Rough figures, taken from calculations and perturbed at random.

Result for the (Si_{N} + H_{i}) complex in β-silicon nitride, approximate HSE06 level, metastable transition level below conduction band (+1/0): about 4.74 eV.
Modelling the (Li_{Al} + Ti_{Al}) complex in w-aluminum nitride with approximate HSE06, one finds that the binding energy (positive if they attract) (Fermi level at the valence band's top) is -0.04 eV.
For the conduction offset (film less substrate) for the BaB2Se6(001)/MgAl2O4(110) interface, the approximate r2SCAN+rVV10 with HSE06 band edges value is -2.97 eV.
We consider the junction between AlGaP (Al content 12.5%) and AlGaP (Al content 25%) on GaP(001), for which the approximate HSE06+SOC electron barrier from the first layer into the second is about -0.1 eV.
In the case of substitutional C on Ge or Si sites at the Ge/Si0.25Ge0.75(001) interface (1.59×10¹⁴ per cm²) (remark: the alloy is an ordered stand-in), the partition energy (inside Ge less inside Si0.25Ge0.75) from approximate HSE06 is 0.11 eV.
Turning to the Ti2AlN(0001)/ZrSi2(010) interface, the approximate r2SCAN+rVV10 work of separation amounts to 4.87 J/m².
According to approximate r2SCAN, the lowest energy found relative to the nearest pair (charge 0, 3.15 Å apart) for the (B_{C} + P_{Si}) complex in 4H-silicon carbide equals about 0.77 eV.
The approximate HSE06 functional places the transition level above valence band (+2/+1) for Cl on O's site next to interstitial H in Cu2O (Pn-3m) at about 0.7 eV.
Within the approximate HSE06 approximation, the segregation energy (from the interior of AlAs) for interfacial Mg occupying Al or Ga lattice sites in the AlAs/GaAs(001) heterostructure (1.56×10¹⁴ per cm²) takes the value about -0.2 eV.
Turning to the (C_{O} + Li_{i}) complex in beta-gallium oxide (remark: C_O–Li_i(+5) may not be converged; the host may rearrange around C_O–Li_i(+4); the host may rearrange around C_O–Li_i(+5)), the approximate HSE06 transition level below conduction band (+5/+4) amounts to about 2.43 eV.
Here the metastable transition level below conduction band (-6/-7) for the (Ta_{Hf} + V_{Zr}) complex in HZO (#7, an ordered alloy) (remark: some electrons of Ta_Hf–v_Zr(-7) may be the host's own; Ta_Hf–v_Zr(-7) may not be converged; Ta_Hf–v_Zr can rearrange into a lower defect) is given by approximate HSE06 as 0.15 eV.
In the approximate r2SCAN description of migration of the Se_{As}–V_{As} pair in gallium arsenide (#216, zinc-blende, +2 charge state) (remark: The guest and the vacancy have formal charges of one sign, so they may repel, and be kept together only by the definition), the migration barrier (in all three dimensions) is 2.43 eV.
For a system consisting of a ScOBr/BN van der Waals heterostructure (remark: this method failed a lab check: barrier for holes), the approximate r2SCAN+rVV10 with HSE06 band edges hole barrier from the lower sheet into the upper is about 1.80 eV.
The electron barrier from the first layer into the second that approximate HSE06+SOC assigns to the junction between In0.75Al0.25P0.5Sb0.5 and AlPSb (Sb content 81.25%) on InAs(001) is 0.22 eV.
In the approximate r2SCAN (VASP, relaxed) description of the sulfur impurity occupying silicon site 1 in plane 1, surrounded by 4 Si, at an amorphous Ti0.33Si0.67 contact on silicon (sample 4), the shift of the electron barrier is -0.5 eV.
